Surrogate-model predictions

surrogate HSE06 run on InP in F-43m, -1 state of substitutional Cl on the P sublattice diffusing with a P vacancy, zinc-blende finished: rate-limiting migration barrier = 2.19 eV
estimated r2SCAN run on 3C-SiC, N_C bound to a nearest-neighbour C vacancy in charge state 0 finished: hopping barrier for long-range diffusion = 4.26 eV
ML-estimated r2SCAN run on Y2O3 in Ia-3, diffusing Ga interstitials in charge state -1, bixbyite finished: kinetic barrier to long-range diffusion = 1.03 eV
ML-r2SCAN run on Al2O3 in C2/m, Te substituting O and migrating via a O vacancy [+1], θ-phase finished: activation energy for migration = 3.74 eV
surrogate r2SCAN run on Si2N2O, vacancy-mediated C_N (V_N partner) in the -2 charge state, orthorhombic finished: migration energy = 4.46 eV
ML-predicted HSE06 run on SnO, +1 state of diffusing Ti interstitials, tetragonal finished: activation energy for migration = 1.09 eV
surrogate r2SCAN run on CaF2 in Fm-3m, interstitial Ge diffusion, fluorite-type, charge -2 finished: diffusion barrier = 1.14 eV
estimated r2SCAN run on zinc-blende GaAs, interstitial Ag in charge state +2 finished: migration barrier = 0.45 eV
ML-HSE06 run on ZnS, F_S-V_S pair carrying total charge +1, zinc-blende finished: diffusion barrier = 2.68 eV
ML-estimated r2SCAN run on fcc Pt, Cl_Pt with a neighbouring V_Pt finished: energy barrier for diffusion (excluding formation) = 0.86 eV
ML-r2SCAN run on C, -1 state of Sb_i, diamond-cubic finished: activation energy for migration = 6.14 eV
ML-r2SCAN run on TiSi2 in Fddd, vacancy-mediated Al_Si (V_Si partner), C54 finished: activation energy for migration = 1.13 eV
ML-HSE06 run on zinc-blende BAs, Pd atom at an interstitial site with charge +2 finished: activation energy for migration = 1.71 eV
ML-estimated r2SCAN run on zinc-blende ZnTe, Au in interstitial configuration in the +1 charge state finished: migration barrier = 0.38 eV
estimated DFT (r2SCAN) run on rock-salt titanium carbide in Fm-3m, No. 225, vacancy-mediated vanadium diffusion on the titanium sublattice finished: migration barrier = 4.67 eV
estimated r2SCAN run on rutile TiO2, +1 state of mobile interstitial F finished: migration barrier = 1.55 eV
surrogate r2SCAN run on Al in Fm-3m, Sb migration by the vacancy mechanism, fcc, on Al's site, paired with a vacancy of Al finished: migration barrier = 0.9 eV
estimated r2SCAN run on GaN in P63mc, interstitial Ba atoms in charge state +2, wurtzite finished: migration energy = 1.03 eV
surrogate r2SCAN run on GeO2 in P42/mnm, Cr_i with charge +1, rutile finished: energy barrier for diffusion (excluding formation) = 0.58 eV
surrogate r2SCAN run on YF3, Au atom at an interstitial site with charge +1, orthorhombic finished: hopping barrier for long-range diffusion = 1.11 eV
ML-predicted r2SCAN run on AlN, interstitially diffusing Ta carrying total charge +3, wurtzite finished: hopping barrier for long-range diffusion = 1.84 eV
ML-r2SCAN run on CdTe in F-43m, Cr in interstitial configuration with charge +3, zinc-blende finished: long-range migration barrier = 0.94 eV
estimated r2SCAN run on ZrN in Fm-3m, Pd on the N site paired with a N vacancy, rock-salt finished: migration energy = 3.54 eV
ML-predicted r2SCAN run on SnO2 in P42/mnm, interstitial Pt atoms, q = +1, rutile finished: migration barrier = 0.65 eV
ML-predicted HSE06 run on zinc-blende GaP, -3 state of La_Ga–V_Ga pair finished: rate-limiting migration barrier = 2.51 eV
ML-estimated HSE06 run on BeO in P63mc, Cl(O) diffusing via V(O) carrying total charge +1, wurtzite finished: diffusion barrier = 5.75 eV
estimated r2SCAN run on HfO2 in Pca21, +1 state of interstitially diffusing P, polar orthorhombic finished: rate-limiting migration barrier = 1.12 eV
ML-estimated HSE06 run on zinc-blende AlAs, Ga interstitial, q = 0 finished: kinetic barrier to long-range diffusion = 1.37 eV
ML-HSE06 run on Si in Fd-3m, F_Si + V_Si complex carrying total charge +1, diamond-cubic finished: migration barrier = 2.4 eV
ML-r2SCAN run on BN in P63/mmc, Cl on N moving with a neighbouring V_N, q = -1, hexagonal finished: energy barrier for diffusion (excluding formation) = 5.46 eV
estimated HSE06 run on HfZrO4 in Pc, +3 state of mobile interstitial Fe, ordered ferroelectric finished: hopping barrier for long-range diffusion = 2.65 eV
ML-estimated r2SCAN run on Sc2O3 in Ia-3, Zr_int in the +2 charge state, bixbyite finished: migration enthalpy = 2.17 eV